Approximate values from a learned model (not first-principles results).

Cs3Tl2ReF16 (P4/nmm, #129), (102) face, from the bulk band edges / ML-r2SCAN / IP 8.65 eV